ML estimates (not simulated directly)

compound, symmetry, case, method, remark, result
Fr₂Sr₂BiAs, "P4mm, no. 99", -, ML-r²SCAN shifted to the HSE06 gap + spin-orbit coupling, -, Δn(λ → ∞) 0.040
CsNaSiTe₃, "C2/m, no. 12", -, ML-r²SCAN + spin-orbit coupling, -, spin-splitting coefficient α_CB 0.0000 eV Å
K₂Ti₆O₁₃, "C2/m, no. 12", -, ML-r2SCAN meta-GGA, -, highest lattice vibrational frequency 950 cm^-1
CsRbGaAlSe4, C2, (100) surface, ML-r2SCAN meta-GGA, -, estimated E_g(surface) 2.69 eV
Rb₂SeCl₃F, "Immm, no. 71", -, ML-r²SCAN+U+rVV10, -, "estimated smallest direct band-gap energy E_g,dir 2.48 eV"
C₁₄H₆CoRbN₂O₈, "I4₁/a, no. 88", -, ML-r²SCAN+rVV10, -, valence band DOS mass 20.7 m_0
"non-crystalline SiLaOxNy (Si:La = 53:47, O:N = 80:20)", -, -, ML-r²SCAN+rVV10, a learned potential made the glass, average bond distance 2.198 angstrom
Sc₄CoPd₃, "Im3̄m, no. 229", -, ML-r2SCAN meta-GGA, -, plasmonic quality factor −ε_1/ε_2 at 633 nm 0.40
Mg₃MnCo₂, "Pbcm, no. 57", -, ML-r2SCAN meta-GGA, -, interband part of Im ε(ω) at a photon energy of 5 eV 4.85
Sc₄GeGa₂Se, "P6̄m2, no. 187", -, ML-r2SCAN meta-GGA, -, solar absorptance of an opaque sample 49.4 %
Sr₂MgAs₂, "Ibam, no. 72", -, ML-r2SCAN meta-GGA, -, vib. free energy (1000 K) -441 meV per atom
LaPtAl₁₁, "C2/m, no. 12", -, ML-r2SCAN meta-GGA, -, unscreened plasma energy (minimum over polarisation directions) 4.87 eV
Tm₂O₂(TiN₂), "P3̄m1, no. 164", -, ML-r2SCAN meta-GGA, -, hole Fröhlich coupling constant 1.85
AcAlIrO6, P312, -, ML-r2SCAN meta-GGA, -, theoretical density 7.38 g/cc
Mn₂CSbO₆, "R3, no. 146", -, ML-r²SCAN+U, -, P-wave velocity V_P 6.33 km/s
YAu₁₀Zn₂, "Fmmm, no. 69", -, ML-r2SCAN meta-GGA, -, interband ε_2 averaged over 800–2500 nm 55.1